Estimates, from a fitted model

ML-estimated Young's modulus [gigapascals]
Ti₀.₁Ta₀.₉C: 523
Pd₄O: 120
YbMg₁₂: 55
Ag3Pb: 60
Ce₄Zr₂V₃N: 83
CeCu₂Si₀.₈₅Ge₁.₁₅: 156
In₀.₅₃₄₆Ni₀.₀₀₅₄Fe₀.₃₇Al₀.₀₉: 110
H₅Ge₃: 28.2
Nb2SnC0.9N0.1: 212
Fe₃.₅₈Si₀.₄₂N₀.₈₆: 213
Co0.6Cu0.4Pt3: 222
Ti₂Al₃H₄N: 169
SnPt₅Si: 192
TiN₂O₇: 46.0
CeAl2Ir2: 131
Ni₄MoOs₂: 318
Sm₄Ru₃O₁₂: 192
Sm₂Hf₂O₇: 235
GdTiO: 152
Sr₃Al₂N₄: 135
Ni2Ti3S8 (P4332): 99
TaCo₀.₇₄₅₅C₀.₂₄₈₅: 279
ScFeCo: 133
La₂AlPt₉: 189
Sc₃GaSn: 133
Mo5GeB2: 361
Fe2.9V0.1Ge: 165
TiSnPd: 137
V₂SiC: 315
Ce₃.₈₈La₀.₁₂Mn₂In₀.₉₄Ge₄: 101
GeW₂: 284
Ti2V8C9S: 383